Neither calculated nor measured, every value below is a machine-learned model's estimate of what the named method would find. Some random noise has been added.

The pair dissociation energy (energy needed to split the neutral pair into isolated neutral defects) obtained with estimated HSE06 for Li occupying one W site and one Zn atom adsorbed on the sheet side by side in monolayer WSe2 is 1.93 eV.
According to estimated r2SCAN, the segregation energy for interstitial Sc at the interface that Si(110) forms with Mo3Ga (remark: an idealized interface) equals -1.8 eV.
Checked the estimated HSE06 defect binding energy (pair and separate parts all uncharged, positive means bound) for one Fe atom in an interstitial position adjacent to one Cr atom in an interstitial position in rutile GeO2 and got about 0.06 eV.
Density functional theory with estimated HSE06 puts the neutral-state binding energy for an extra B atom between lattice sites next to one S atom in place of a host Se atom in zinc-blende ZnSe at 1.4 eV.
Question: For a single Ni interstitial at the plane of contact between TaAl3 (relaxed from COD 4312726) and Ge(110) (remark: an idealized interface), what is the interface segregation energy (referenced to the dopant inside the semiconductor, negative if the best interface site attracts it) in estimated r2SCAN? Answer: about -1.7 eV.
As for Ge at a site normally held by Al and the Zn-on-Al substitution in adjacent positions in the α-Al2O3 lattice, the defect-pair binding energy (all species neutral, positive for attraction) with estimated HSE06 comes out at 6.83 eV.
Next is In(101) on HfN(001) (rock salt structure) with 1.33 ML of S where the two meet (remark: not checked against measurements), where estimated r2SCAN puts the work of separation at 0.46 J/m².
Applied to an interface between amorphous La2O3 and Si(001) containing one Cr atom in an interstitial position (remark: an idealized interface; a learned potential made the glass), estimated r2SCAN gives the interface segregation energy as about -0.2 eV.
Note that the estimated r2SCAN+rVV10 relaxed adhesion energy (work per area to split the interface, minimized over which surface keeps the impurity) for Al(111) deposited over H at a coverage of 0.55 ML on CrB-type VB(101) (remark: this method has passed no lab check, and failed one on pairs that react) is 1.56 J/m2.
For the relaxed separation energy per unit area of TiAl(101) on anti-rutile-type Ti2N(101) with Cr at a dose of 8.8e14 cm^-2 between them (remark: not checked against measurements), estimated r2SCAN yields 4.3 J/m².
